## In0.5Al0.375Ga0.125As/In0.1875Al0.5Ga0.3125P0.1875Sb0.8125 heterojunction grown on GaP(001)
ML-HSE06 with spin–orbit coupling results
remark: this method failed a lab check
hole barrier from the first layer into the second: -0.86 eV

## In0.125Al0.875As0.3125P0.6875/In0.125Al0.1875Ga0.6875As0.5625Sb0.4375 on GaAs(001)
ML-HSE06 with spin–orbit coupling results
remark: this method failed a lab check
hole barrier from the first layer into the second: -1.31 eV

## GaAsP (P fraction 0.75)/gallium arsenide heterojunction grown on GaAs(001)
ML-HSE06 with spin–orbit coupling results
remark: this method failed a lab check
hole barrier from the first layer into the second: -0.20 eV

## InAsP (P fraction 0.75)/MgSTe (Te fraction 0.5) heterojunction grown on InP(001)
ML-HSE06 with spin–orbit coupling results
remark: this method failed a lab check
hole barrier from the first layer into the second: 0.51 eV

## GeSn (Sn fraction 0.125)/SiGe (Ge fraction 0.78125) heterojunction grown on Si(110)
ML-HSE06 with spin–orbit coupling results
remark: this method failed a lab check
hole barrier from the first layer into the second: 0.52 eV

## SiGe (Ge fraction 0.125)/In0.1875Al0.375Ga0.4375P heterojunction grown on Si0.75Ge0.25(001)
ML-HSE06 with spin–orbit coupling results
remark: this method failed a lab check
hole barrier from the first layer into the second: 0.40 eV

## In0.5Al0.5As0.9375Sb0.0625/In0.8125Ga0.1875As0.625P0.375 on In0.625Al0.375As(001)
ML-HSE06 with spin–orbit coupling results
remark: this method failed a lab check
hole barrier from the first layer into the second: -0.04 eV

## In0.4375Al0.5625As0.4375P0.5625/In0.8125Ga0.1875As0.75Sb0.25 on InAs(001)
ML-HSE06 with spin–orbit coupling results
remark: this method failed a lab check
hole barrier from the first layer into the second: -0.45 eV

## GaAs0.4375P0.5625/In0.125Ga0.875As on In0.625Al0.375As(001)
ML-HSE06 with spin–orbit coupling results
remark: this method failed a lab check
hole barrier from the first layer into the second: -0.06 eV

## SiGe (Ge fraction 0.71875)/InGaAs (In fraction 0.125) heterojunction grown on Si0.5Ge0.5(001)
ML-HSE06 with spin–orbit coupling results
remark: this method failed a lab check
hole barrier from the first layer into the second: 0.20 eV

## gallium antimonide/In0.125Al0.75Ga0.125As0.1875Sb0.8125 heterojunction grown on InAs(001)
ML-HSE06 with spin–orbit coupling results
remark: this method failed a lab check
hole barrier from the first layer into the second: 0.43 eV

## mercury selenide/InGaN (In fraction 0.25) heterojunction grown on GaN(0001)
ML-HSE06 with spin–orbit coupling results
remark: this method failed a lab check
hole barrier from the first layer into the second: 0.67 eV

## In0.4375Ga0.5625As0.625P0.375/InAs0.125P0.875 on GaP0.5625Sb0.4375(001)
ML-HSE06 with spin–orbit coupling results
remark: this method failed a lab check
hole barrier from the first layer into the second: 0.13 eV

## Al0.875Ga0.125As0.8125P0.1875/Al0.25Ga0.75As0.5P0.5 heterojunction grown on AlAs(110)
ML-HSE06 with spin–orbit coupling results
remark: this method failed a lab check
hole barrier from the first layer into the second: -0.27 eV

## InAs/In0.6875Ga0.3125As0.3125P0.6875 on InP(001)
ML-HSE06 with spin–orbit coupling results
remark: this method failed a lab check
hole barrier from the first layer into the second: 0.37 eV

## indium arsenide/GaAsSb (Sb fraction 0.6875) heterojunction grown on Al0.5625Ga0.4375Sb(001)
ML-HSE06 with spin–orbit coupling results
remark: this method failed a lab check
hole barrier from the first layer into the second: -0.50 eV